Values estimated by a neural network (not first-principles results)

Calculations on Y<sub>3</sub>Si<sub>5</sub> deposited on GaN(000-1) with ML-r²SCAN yield an interfacial energy σ of 0.26 J m⁻².
With ML-r²SCAN, we obtain for AuPb2 on InGaAs2(110) an interfacial energy σ of 0.55 J m⁻².
With ML-r²SCAN, we obtain for Au5Sn on GaAs(110) an interfacial energy σ of 0.46 J m⁻².
Calculations on Y<sub>2</sub>In deposited on AlGaN<sub>2</sub>(10-10) with ML-r²SCAN yield an interfacial energy σ of -0.77 J m⁻².
With ML-r²SCAN, we obtain for V<sub>3</sub>Pt deposited on β-Ga<sub>2</sub>O<sub>3</sub>(010) an interfacial energy σ of 1.01 J m⁻².
With ML-r²SCAN, we obtain for RhSi deposited on 4H-SiC(0001) an interfacial energy σ of 1.74 J m⁻².
Calculations on PdGa deposited on AlGaSb<sub>2</sub>(001) with ML-r²SCAN yield an interfacial energy σ of 0.63 J m⁻².
With ML-r²SCAN, we obtain for Ti<sub>2</sub>Ga<sub>3</sub> deposited on Ga<sub>2</sub>AsSb(001) an interfacial energy σ of 0.84 J m⁻².
Calculations on Nb<sub>3</sub>Ir deposited on BeTe(001) with ML-r²SCAN yield an interfacial energy σ of 1.27 J m⁻².
Calculations on ZrCu<sub>5</sub> deposited on 6H-SiC(000-1) with ML-r²SCAN yield an interfacial energy σ of 1.38 J m⁻².
With ML-r²SCAN, we obtain for Ca<sub>5</sub>Ge<sub>3</sub> deposited on c-BN(001) an interfacial energy σ of 3.30 J m⁻².
With ML-r²SCAN, we obtain for CuAl on CdSe(0001) an interfacial energy σ of 0.61 J m⁻².
With ML-r²SCAN, we obtain for Ta<sub>2</sub>Co deposited on H-terminated diamond(111) an interfacial energy σ of 1.74 J m⁻².
Calculations on CoGa deposited on AlGaN<sub>2</sub>(10-10) with ML-r²SCAN yield an interfacial energy σ of 1.66 J m⁻².
Calculations on Rh<sub>2</sub>Sn deposited on c-BN(110) with ML-r²SCAN yield an interfacial energy σ of 3.71 J m⁻².
With ML-r²SCAN, we obtain for Ni<sub>2</sub>Ge deposited on SiGe(110) an interfacial energy σ of 0.67 J m⁻².
With ML-r²SCAN, we obtain for Nb<sub>3</sub>Ga deposited on Si(001), with segregated Ge an interfacial energy σ of 0.47 J m⁻².
Calculations on Hf<sub>2</sub>Pd deposited on ZnO(000-1) with ML-r²SCAN yield an interfacial energy σ of -4.55 J m⁻².
With ML-r²SCAN, we obtain for Mo<sub>3</sub>Si deposited on β-Ga<sub>2</sub>O<sub>3</sub>(100) an interfacial energy σ of 1.31 J m⁻².
With ML-r²SCAN, we obtain for YCu<sub>2</sub> deposited on Si(001) an interfacial energy σ of -0.35 J m⁻².
Calculations on Tm deposited on ZnS(001) with ML-r²SCAN yield an interfacial energy σ of -3.87 J m⁻².
Calculations on K deposited on β-Ga<sub>2</sub>O<sub>3</sub>(010) with ML-r²SCAN yield an interfacial energy σ of 0.17 J m⁻².
With ML-r²SCAN, we obtain for Ti<sub>5</sub>Sn<sub>3</sub> deposited on AlN(10-10) an interfacial energy σ of 1.78 J m⁻².
With ML-r²SCAN, we obtain for IrTe2 on H-terminated diamond(001) an interfacial energy σ of 1.00 J m⁻².
With ML-r²SCAN, we obtain for YGa<sub>2</sub> deposited on 6H-SiC(000-1) an interfacial energy σ of 1.71 J m⁻².
Calculations on RhGa on BP(001) with ML-r²SCAN yield an interfacial energy σ of 1.09 J m⁻².
With ML-r²SCAN, we obtain for ScRu deposited on AlSb(001) an interfacial energy σ of -0.26 J m⁻².
Calculations on MgRh deposited on Si(001), with segregated H with ML-r²SCAN yield an interfacial energy σ of -0.66 J m⁻².
Calculations on Sc<sub>5</sub>Si<sub>3</sub> deposited on Si(001), with segregated H with ML-r²SCAN yield an interfacial energy σ of 0.71 J m⁻².
Calculations on WRh3 on AlP(110) with ML-r²SCAN yield an interfacial energy σ of 0.62 J m⁻².
Calculations on Hf deposited on InP(001) with ML-r²SCAN yield an interfacial energy σ of -1.30 J m⁻².
With ML-r²SCAN, we obtain for LaCu<sub>2</sub> deposited on AlGaN<sub>2</sub>(10-10) an interfacial energy σ of 0.20 J m⁻².